crystal & symmetry & system & theory & remark & result \\
\hline
In$_3$Ca$_2$Ge$_2$ (10$\bar{1}$1) surface & R3m & - & ML-DFT (r2SCAN) & - & vacuum work function 3.61 eV \\
Pt2HfSe6 & P1 & temperature: 300 & ML-DFT (r2SCAN) & - & average LTC at 300 K excluding isotope scattering, from r2SCAN Boltzmann transport calculations 11.0 W/m-K \\
AlLiTeSe & I2$_1$2$_1$2$_1$ & - & ML-DFT (r2SCAN) & - & high-frequency dielectric constant ε$_∞$ 5.06 \\
Sn$_2$LaSe$_2$I$_3$ & Cmcm & - & ML-DFT (r2SCAN) & - & formation energy per atom -1.09 eV/atom \\
Li$_3$SbSe$_2$O$_2$ (11$\bar{2}$0) surface & R32 & from the bulk band edges & ML-DFT (r2SCAN) & - & E$_{vac}$ − E$_{VBM}$ 5.75 eV \\
Ag$_3$NaCs$_9$P$_3$Se$_{14}$ & R$\bar{3}$m & - & ML-r2SCAN+rVV10 & - & conduction-band effective mass 0.89 m0 \\
Ti$_2$Tl$_2$O$_7$ & C2/m & - & ML-r2SCAN+U & - & bulk modulus B$_0$ 116 GPa \\
Ru$_7$Dy$_3$B$_2$ (01$\bar{1}$8) surface & R$\bar{3}$m & - & ML-DFT (r2SCAN) & - & vacuum work function 3.87 eV \\
Li$_2$SbS$_3$ & Cmc2$_1$ & - & ML-DFT (r2SCAN) & - & bulk modulus B$_0$ 26.0 GPa \\
Y$_5$CsTe$_8$ & P4/nmm & - & ML-r2SCAN+rVV10 & - & conduction-band effective mass 0.44 m0 \\
amorphous Ni29Fe27Si33B11 & - & - & ML-DFT (r2SCAN) & a learned potential made the glass; the modulus is about 15% above a fully relaxed glass's & tensile modulus 161 GPa \\
TaN(10$\bar{1}$1) [P$\bar{6}$m2] deposited on Ca$_3$GeO(121) & - & - & ML-r2SCAN+rVV10 & this method failed a lab check & work of separation 2.15 J/m² \\
CrB$_4$(001) deposited on Mg$_2$V$_2$O$_7$(001) & - & - & ML-r2SCAN+rVV10 & this method failed a lab check & work of separation 1.65 J/m² \\
bilayer RhSiTe3 & - & - & ML-r2SCAN+rVV10 & this method failed a lab check & work of separation 0.331 J/m² \\
Sr$_5$B$_3$O$_9$Br & C222$_1$ & - & ML-PBE0 & - & estimated energy gap 6.28 eV \\
K0.5Ag0.5TaO3/CaZrO3 on KTaO3(001) & - & - & an ML model of a dielectric-dependent hybrid+SOC & this method failed a lab check & valence-band offset (K$_{0.5}$Ag$_{0.5}$TaO$_3$ minus CaZrO$_3$) 0.58 eV \\
Al$_2$ZnLa$_2$ & C2/m & - & ML-DFT (r2SCAN) & - & shear modulus 31.4 GPa \\
SrCl$_2$(111) deposited on cubic CaPtO$_3$(110) & - & - & ML-r2SCAN+rVV10 & this method failed a lab check & work of separation 0.90 J/m² \\
TlNaKF$_5$ & C2/c & - & ML-DFT (r2SCAN) & - & conduction-band effective mass 0.87 m0 \\
CuK$_2$GeBr$_5$ & Cmc2$_1$ & - & ML-hybrid DFT (HSE06) & - & high-frequency dielectric constant ε$_∞$ 3.86 \\
amorphous 38SiO$_2$–34ZrO$_2$–23HfO$_2$–5TiO$_2$ (mol%) & - & - & ML-r2SCAN+rVV10 & a learned potential made the glass & formation energy E$_f$ -3.36 eV/atom \\
PaY$_2$NaS$_6$ & R3 & - & ML-r2SCAN+rVV10 & - & average LTC at 300 K excluding isotope scattering, from r2SCAN Boltzmann transport calculations 2.83 W/m-K \\
MgCN$_2$ & R$\bar{3}$m & Pr atom occupying a Mg lattice site & ML-r2SCAN with HSE06 band edges & further charges may be stable; 4f levels left out & ε(+/0) − E$_v$ 3.81 eV \\
Al(111) deposited on NiWO$_4$(010) & - & - & ML-r2SCAN+rVV10 & this method failed a lab check & work of separation 1.09 J/m² \\